Rough figures, taken from calculations and perturbed at random.

What does approximate HSE06 give for the pairing energy (positive means attraction) for neutral pair from neutral constituents of a pair made of an aluminum-for-indium substitution and an aluminum-for-indium substitution in bixbyite indium(III) oxide? about 0.09 eV.
Density functional theory with approximate HSE06 puts the pairing energy (positive means attraction) for neutral pair from neutral constituents for a pair made of a missing zinc atom and an aluminum-for-zinc substitution in zinc(II) oxide at 2.1 eV.
Next is a pair made of a carbon self-interstitial and a phosphorus-for-carbon substitution in 4H-silicon carbide (remark: P_C–C_i(0) is lower with its parts further apart), where approximate HSE06 puts the pairing energy (positive means attraction) for neutral pair from neutral constituents at about 1.2 eV.
The predicted pairing energy (positive means attraction) for neutral pair from neutral constituents for Hf on Ge's site next to Si on Ge's site in α-quartz GeO2 (P3121), using approximate HSE06, is 0.11 eV.
For a pair made of a titanium-for-hafnium substitution and a magnesium-for-hafnium substitution in ferroelectric orthorhombic hafnia (remark: the host may rearrange around Mg_Hf–Ti_Hf(0); the host may rearrange around Mg_Hf(0)), the pairing energy (positive means attraction) for neutral pair from neutral constituents expected from approximate HSE06 is 0.42 eV.
For a pair made of a lithium-for-gallium substitution and an aluminum-for-gallium substitution in β-gallium(III) oxide (C2/m), the pairing energy (positive means attraction) for neutral pair from neutral constituents at the approximate HSE06 level of theory is 0.0 eV.
Note on C on O's site next to C on O's site in β-Ga2O3 (C2/m): pairing energy (positive means attraction) for neutral pair from neutral constituents with approximate HSE06 is 1.50 eV.
In approximate HSE06, the pairing energy (positive means attraction) for neutral pair from neutral constituents associated with a pair made of the lithium interstitial and a carbon-for-oxygen substitution in α-quartz silicon dioxide is about 4.3 eV.
System: C on Si's site next to P on Si's site in β-Si3N4 (P63/m); functional: approximate HSE06; pairing energy (positive means attraction) for neutral pair from neutral constituents: 1.77 eV.
What does approximate HSE06 give for the pairing energy (positive means attraction) for neutral pair from neutral constituents of a pair made of the hydrogen interstitial and a missing nitrogen atom in β-silicon nitride (remark: the host may rearrange around v_N–H_i(0))? 3.06 eV.
For a pair made of an oxygen self-interstitial and an oxygen self-interstitial in monoclinic gallium(III) oxide, we find the approximate HSE06 pairing energy (positive means attraction) for neutral pair from neutral constituents to be 0.77 eV.
The predicted pairing energy (positive means attraction) for neutral pair from neutral constituents for a pair made of a selenium-for-arsenic substitution and arsenic on the gallium site in gallium(III) arsenide, using approximate HSE06, is 0.78 eV.
